Estimates from a network trained on simulations for possibly hypothetical materials (not first-principles results):

formula & symmetry & case & theory & remark & result \\
\hline
Ba2ZnGe2O7 & P-421m & N on O's site & ML-DD-RSH-CAM & further charges may be stable & acceptor level (0/-1) below E$_c$ 3.4 eV \\
tetragonal Co1 N2 Pt4 Ti3 & I4/mmm & - & ML-r2SCAN & - & volume per atom 13 Å^3/atom \\
orthorhombic Co4 Ir3 Pt1 Rh6 & Cmmm & - & ML-r2SCAN & - & total DOS at the Fermi energy calculated with SOC 0.9 per eV per atom \\
rhombohedral Pb3 Se4 & R-3m & - & ML-r2SCAN & - & magnetic moment per atom 0.00 μB/atom \\
monoclinic Ir1 O3 Sn1 & P2$_1$/m & - & ML-r²SCAN+rVV10 & - & Debye temperature θ$_D$ 320 K \\
rhombohedral As1 Mo2 Y2 & R-3m & - & ML-r2SCAN & - & imaginary dielectric function ε$_2$ (interband only) at 1 eV 23 \\
monoclinic B2 Cl6 Se1 Sn1 & P2$_1$/c & - & ML-r²SCAN+rVV10 & - & elastic stiffness constant C$_{11}$ 21 GPa \\
tetragonal Ge1 La1 P2 Rh5 & P4/mmm & - & ML-r2SCAN & - & real permittivity ε′ at 633 nm 0 \\
cubic Ag1 Pt1 & Pm-3m & - & ML-r2SCAN & - & max. phonon frequency 182 cm⁻¹ \\
hexagonal Al2 Cu1 Fe3 & P6$_3$/mmc & - & ML-r2SCAN & - & lowest volume plasmon energy E$_p$ 17 eV \\
tetragonal Al1 Au14 In1 & P4/mmm & - & ML-r2SCAN & - & minimum plasma energy ħω_p 6.9 eV \\
triclinic As6 O25 Si5 & P-1 & - & ML-r²SCAN shifted to the HSE06 gap & - & birefringence at 589 nm 0.016 \\